Estimated by a model fitted to DFT

cubic diamond (C), extra N atom between lattice sites adjacent to a vacancy left by a missing C atom by ML-estimated HSE06 (remark: shallow levels aren't counted) -> charge transition level (+1/0) below the conduction band minimum 4.09 eV
monoclinic HfO2, Ti on Hf's site next to interstitial Cr by ML-estimated HSE06 (remark: shallow levels aren't counted) -> depth of the -1/-2 level below the CBM 0.58 eV
β-Si3N4, Sc at a Si site paired with substitutional Zr on the Si sublattice by ML-HSE06 (remark: shallow levels aren't counted) -> depth of the 0/-1 level below the CBM 5.1 eV
zinc-blende GaSb (space group F-43m), single Ga vacancy directly beside the Sc-on-Ga substitution by ML-HSE06 (remark: shallow levels aren't counted) -> distance of the -1/-2 level below the conduction band 0.44 eV
zircon-type HfSiO4, Al substituting for Hf as a nearest neighbour of the F-on-O substitution by ML-estimated HSE06 (remark: shallow levels aren't counted) -> E_C − ε(0/-2) 1.18 eV
rutile TiO2, 1NN complex of Zr at a site normally held by Ti with an extra Cu atom between lattice sites by ML-predicted HSE06 (remark: shallow levels aren't counted) -> E_C − ε(+3/+2) 3.1 eV
θ-Al2O3, C_O-Na_Al complex by ML-estimated HSE06 (remark: shallow levels aren't counted) -> E_C − ε(0/-2) 2.55 eV
wurtzite GaN (space group P63mc), one Be atom in an interstitial position and the La-on-Ga substitution side by side by surrogate HSE06 (remark: shallow levels aren't counted) -> CBM-referenced depth of ε(+2/+1) 0.02 eV